These calculated values have been blurred a little, so none is exact.

In this work, the ε(-2/-6) − E_v for F on O's site next to Ta on Hf's site in HfZrO4 (Pc, an ordered alloy) (remark: F_O–Ta_Hf(-6) may not be converged; some electrons of F_O–Ta_Hf(-6) may be the host's own) at the approximate r2SCAN level is about 5.0 eV.
Turning to the O-Al pair (O_N–Al_B) in h-boron nitride (P63/mmc), the approximate HSE06 binding energy of the complex for neutral pair from neutral constituents (positive = bound) amounts to 2.42 eV.
When Hf on Y's site next to Hf on Y's site in cubic Y2O3 (Ia-3) is treated with approximate HSE06, the ε(+2/+1) − E_v is 4.81 eV.
Evaluating the binding energy of the complex for (Mg_Hf–Sc_Hf)^-1 from Mg_Hf^0 + Sc_Hf^-1 (positive = bound) for the Sc-Mg pair (Sc_Hf–Mg_Hf) in baddeleyite-type hafnium oxide with approximate r2SCAN gives 0.37 eV.
Method: approximate r2SCAN+rVV10 with HSE06 band edges; property: valence band discontinuity ΔE_v (positive if higher in WTeS); structure: WSeTe on WTeS (remark: this method failed a lab check: barrier for holes); value: -1.49 eV.
If you need the barrier height Φ_Bp for the Mo2C (111) [Pbcn]/YCuS2 (100) [Pnma] interface (remark: this method failed a lab check: a barrier's change between two metals on one substrate), approximate r2SCAN+rVV10 with HSE06 band edges gives about 2.09 eV.
Method: approximate r2SCAN; property: ideal work of separation with unrelaxed surfaces; structure: a crystalline TiN gate electrode on a-Al2O3 (remark: a learned potential made the glass); value: about 1.37 J m⁻².
The entry for interstitial F at the In0.25Ga0.75N/GaN(0001) interface (2D concentration of 2.85×10¹⁴ atoms per cm²) records the approximate HSE06 energy to transfer the dopant from the GaN interior to the interface as -0.67 eV.
